Compound & Space group & Case & Theory & Remark & Result \\
\hline
Y6NS5 & R-3m & (01-12) surface & ML-r²SCAN & - & E_surf 0.83 J m⁻² \\
SrMg(110) (Pm3̄m) on AlPO₄(101̄0) (P3₁21) & - & - & ML-r2SCAN+rVV10 & this method failed a lab check & work of separation per unit area 1.27 J m⁻² \\
TmAgTe2 & R-3m & - & ML-DD-r2SCANH & 4f levels left out & estimated band gap 1.52 eV \\
HfMo₂/Si(111) & - & - & ML-r2SCAN with HSE06 band edges & this method failed a lab check & electron barrier height 0.33 eV \\
Ca3Ni2Ge3O12 & C2/c & - & ML-HSE06, on the structure from r2SCAN+U & - & ion-clamped dielectric constant 4.11 \\
tetragonal La₂CoAgIn & P4/mmm & neutral silver-site vacancy, silver chemical potential at its upper limit & ML-r²SCAN & - & formation enthalpy 0.61 eV \\
amorphous Si₀.₈₂Ti₀.₁₈OxNy (N/(N+O) = 0.55) & - & - & ML-r2SCAN+rVV10 & a learned potential made the glass & formation energy -1.91 eV per atom \\
orthorhombic Co₃BO₆ & Pnma & (100)-oriented surface & ML-r²SCAN & - & r²SCAN ΔE_ads(H) -1.47 eV \\
In₀.₀₆₂₅Ga₀.₉₃₇₅Sb–In₀.₉₃₇₅Al₀.₀₆₂₅As heterointerface, strained to In₀.₀₆₂₅Ga₀.₉₃₇₅Sb (001) & - & - & ML-HSE06 + SOC & this method failed a lab check & CBM of the second layer relative to the first layer -0.72 eV \\
cubic Zn₂Sn₄P₇SN₁₅ & I4̄3m & - & ML-r²SCAN & - & hole eff. mass 2.14 m_e \\
rhombohedral Si₄BC₄P & R3m & - & ML-HSE & - & ion-clamped dielectric constant 6.99 \\
amorphous Si₀.₇₂Ti₀.₁₆Y₀.₁₂O₁.₉₄ & - & - & ML-HSE & a learned potential made the glass & estimated gap with tail states 4.80 eV \\
NiSO4 & Cmcm & - & ML-r2SCAN+U & - & hole eff. mass 2.68 m_e \\
In0.25Ga0.75As0.1875Sb0.8125/In0.1875Al0.8125As0.5625Sb0.4375 on GaAs(001) & - & - & ML-HSE06 + SOC & this method failed a lab check & CBM of the second layer relative to the first layer 0.05 eV \\
amorphous Ge₂₁S₃₇Sb₃₅Se₇ & - & - & ML-r2SCAN+rVV10 & a learned potential made the glass & modulus of elasticity 26.4 GPa \\
film of a-Tm₀.₈Ti₀.₂O₁.₆ on GaN & - & - & ML-r2SCAN with hybrid band edges & a learned potential made the glass; this method failed a lab check; 4f levels left out & CBM of the insulator relative to the semiconductor 1.39 eV \\
orthorhombic Zn₂Ag₁₂MoPd₃Pt₁₅ & Cmm2 & - & ML-r²SCAN & - & Drude plasma frequency 4.10 eV \\
monoclinic AgZnGaTe₃ & Cm & - & ML-r2SCAN+rVV10 & - & bulk elastic modulus 49.6 GPa \\
CdZr/a-HfO₂ interface & - & - & ML-r²SCAN & a learned potential made the glass; this method failed a lab check & WF_eff 3.54 eV \\
tetragonal Tb₃Sc₃B₂Se₁₂ & I4mm & - & ML-r2SCAN+rVV10 & - & formation enthalpy -1.55 eV per atom \\
ErSb on InGaP2(001) & - & - & ML-r2SCAN with HSE06 band edges & this method failed a lab check; 4f levels left out & electron barrier height 0.77 eV \\
monoclinic Sr₃ThPt₂Se₉ & P2₁/c & - & ML-r2SCAN and r2SCAN+rVV10 & - & ion-clamped dielectric constant 9.7 \\
triclinic Sr₁₃Mn₈O₃₀ & P1̄ & - & ML-HSE & - & estimated band gap 1.81 eV \\
NbGe₂(101̄1) (P6₂22) on Ta₂N(101̄0) (P3̄1m) & - & - & ML-r2SCAN+rVV10 & this method failed a lab check & work of separation per unit area 3.42 J m⁻² \\
amorphous As₅₀P₁₁Te₃₉ & - & - & ML-r2SCAN+rVV10 & a learned potential made the glass & modulus of elasticity 22.5 GPa \\
NaW2O2Br6 & Imm2 & - & ML-HSE & - & estimated band gap 0.39 eV \\
Ca₂SiO₄(100) (Pnma)/SnSe(100) (Pnma) heterojunction & - & - & ML-r2SCAN+rVV10 with HSE06 band edges & - & VBM of the film relative to the substrate -2.61 eV \\
TaSi/a-Al₂O₃ interface & - & - & ML-r²SCAN & a learned potential made the glass; this method failed a lab check & WF_eff 4.11 eV \\
monoclinic KBiP₂Se₇ & P2₁/c & (100)-oriented surface, from the bulk band edges & ML-HSE & - & E_vac − E_VBM 5.82 eV \\
VCoSi on ZnO(10-10) & - & - & ML-r²SCAN & - & interfacial energy per unit area (γ_int) 1.83 J m⁻² \\
monoclinic Hf₁₅CuGe₁₆ & Cm & - & ML-GGA-PBEsol & - & bulk elastic modulus 137 GPa \\
MoNiIr2 & P4/mmm & - & ML-r²SCAN & - & Drude plasma frequency 5.70 eV \\